Approximate values: calculated results with some random noise added.

The approximate r²SCAN (VASP, relaxed) result for the change in electron Schottky barrier height of Sb for Si in plane 2 (site 1, with 4 Si as neighbours) at a contact of amorphous Ti0.50Si0.50 on Si, sample 14 is about -0.12 eV.
Entry for the boron impurity occupying silicon site 2 in plane 4, surrounded by 4 Si, at an amorphous Co0.50Si0.50 contact on silicon (sample 1): approximate r²SCAN (VASP, relaxed) change in electron Schottky barrier height = about 0.33 eV.
The approximate r²SCAN (VASP, relaxed) prediction for the change in electron Schottky barrier height of the boron impurity occupying silicon site 1 in plane 3, surrounded by 4 Si, at an amorphous Ti0.50Si0.50 contact on silicon (sample 11) is about 0.25 eV.
In the approximate r²SCAN (VASP, relaxed, spin orbit: False) description of sample 27 of the Si/amorphous Ti0.50Si0.50 junction with Si replaced by Sb at site 10 of the film (neighbour shell of 7 Ti and 1 Si), the change in electron Schottky barrier height is -0.01 eV.
The approximate r²SCAN (VASP, relaxed) change in electron Schottky barrier height for the phosphorus impurity occupying germanium site 1 in plane 2, surrounded by 4 Ge, at an amorphous Ti0.50Ge0.50 contact on germanium (sample 2) is about -0.3 eV.
According to approximate HSE06 + spin-orbit coupling, the change in electron Schottky barrier height for the B_Si defect coordinated to 2 Ge and 2 Si at site 1 in plane 4 of Si0.5Ge0.5/a-Ti0.50(Si,Ge)0.50 junction sample 1 equals 0.90 eV.
Property: change in electron Schottky barrier height; system: As for Si in plane 5 (site 1, with 4 Si as neighbours) at a contact of amorphous Pt0.50Si0.50 on Si, sample 3; approximate r²SCAN (VASP, relaxed, k points: 6, spin orbit: False) value: -1.27 eV.
